Crystal & Method & Remark & Result \\
\hline
glassy germanium-arsenic-tellurium-selenium (36 at.% Ge, 6 at.% As, 7 at.% Te and 51 at.% Se) & ML-r²SCAN+D3 & a learned potential made the glass & predicted energy gap excluding band tails 1.45 eV \\
glassy Si19.6Sr11.5Al7.3O61.6 & ML-r2SCAN meta-GGA & a learned potential made the glass & predicted bandgap with tail states 4.36 eV \\
amorphous Si92Sc8 oxynitride with 23% N & ML-r2SCAN meta-GGA & a learned potential made the glass & predicted bandgap with tail states 3.43 eV \\
glassy silicon-arsenic-tellurium (11 at.% Si, 42 at.% As and 47 at.% Te) & ML-r²SCAN+D3 & a learned potential made the glass & predicted energy gap excluding band tails 1.14 eV \\
glassy Y26.4Al15.5O48.2N9.9 & ML-HSE06 hybrid DFT & a learned potential made the glass & predicted bandgap with tail states 3.96 eV \\
glassy arsenic-selenium-sulfur (53 at.% As, 4 at.% Se and 43 at.% S) & ML-r²SCAN+D3 & a learned potential made the glass & predicted energy gap excluding band tails 1.83 eV \\
glassy Al19.3Si18.5O54.7N7.5 & ML-HSE06 hybrid DFT & a learned potential made the glass & predicted bandgap with tail states 4.78 eV \\
amorphous Si15Ga15Se55Te15 & ML-r²SCAN+D3 & a learned potential made the glass & predicted energy gap excluding band tails 1.53 eV \\
amorphous Si58Sc20Y14Mg8 oxynitride with 21% N & ML-r2SCAN meta-GGA & a learned potential made the glass & predicted bandgap with tail states 3.52 eV \\
amorphous Si69Ta31 oxide & ML-r2SCAN meta-GGA & a learned potential made the glass & predicted bandgap with tail states 4.17 eV \\
amorphous Ge11As15Te37S37 & ML-HSE06 hybrid DFT & a learned potential made the glass & predicted energy gap excluding band tails 1.81 eV \\
amorphous Sr58Sb42 oxynitride with 6% N & ML-r2SCAN meta-GGA & a learned potential made the glass & predicted bandgap with tail states 2.81 eV \\
amorphous Si30S70 & ML-r²SCAN+D3 & a learned potential made the glass & predicted energy gap excluding band tails 3.14 eV \\
glassy Si24.1Ta8.5O63.4N4 & ML-HSE06 hybrid DFT & a learned potential made the glass & predicted bandgap with tail states 4.26 eV \\
glassy Sr18.3Si15.4Al6.9O59.4 & ML-r2SCAN meta-GGA & a learned potential made the glass & predicted bandgap with tail states 4.19 eV \\
amorphous Si36Sb11Ga6S47 & ML-HSE06 hybrid DFT & a learned potential made the glass & predicted energy gap excluding band tails 2.31 eV \\